Machine-learning estimates for known or invented materials (not first-principles results):

ML-r2SCAN+rVV10 run on amorphous Zn55Ge27S10Mg8 oxide (remark: a learned potential made the glass) finished: density = 4.70 g/cm3
ML-r2SCAN+rVV10 run on Ir₃CrSe₈ (space group R3̄m, no. 166) finished: free-carrier plasma frequency = 2.20 eV
ML-HSE06 run on HfZn₂O₄ (space group Pnnm, no. 58) finished: predicted band gap = 4.12 eV
ML-r²SCAN run on Rh₂LaB₂ (space group Fddd, no. 70) finished: bulk resistivity at room temperature = 47 micro-ohm cm
ML-r2SCAN+rVV10 with HSE06 band edges run on Dy₂O₃(110) (Ia3̄)/Ge₄As₂Te₇(0001) (R3̄m) interface (remark: 4f levels left out) finished: valence band step from Ge₄As₂Te₇ to Dy₂O₃ = -1.97 eV
ML-RPBE run on Zn₂Hf₃Mg₂ (space group I4/mmm, no. 139), (001) surface plane finished: DFT-RPBE adsorption energy E_ads of Cl = -1.82 eV
ML-r²SCAN run on ZnHPTeO6 (space group P21) finished: me* = 1.75 m_e
ML-HSE06 run on AlCdCuS₃ (space group C222₁, no. 20) finished: electronic dielectric constant = 5.35
ML-r²SCAN run on Sr3Mg2Sn6Pt7 (space group Cmc21) finished: bulk resistivity at room temperature = 39.6 micro-ohm cm
ML-r²SCAN run on Mg₆LuB₅N₁₀ (space group I4̄2d, no. 122) (remark: without LO-TO splitting) finished: highest Γ-point phonon frequency = 1594 cm^-1
ML-r2SCAN and r2SCAN+rVV10 run on rhodium tribromide (space group C2/m, no. 12) finished: low-frequency dielectric constant = 6.49
ML-r²SCAN run on Hf₃Mo₂Pd₄S₃ (space group C2/c, no. 15) finished: predicted band gap = 0.00 eV